Calculated results with some random noise added

{"formula": "polar orthorhombic HfO2", "case": "Mg on Hf's site next to interstitial H", "xc": "approximate HSE06", "remark": "the host may rearrange around Mg_Hf–H_i(+2); a lower state of Mg_Hf–H_i(+2) may be missing; the host may rearrange around Mg_Hf–H_i(+1)", "transition level above valence band (+2/+1) [eV]": 1.04}
{"formula": "4H-SiC", "case": "As_Si-P_C pair", "xc": "approximate HSE06", "remark": "As_Si–P_C(0) can rearrange into a lower defect", "fixed-charge binding energy (q = 0) [eV]": 0.97}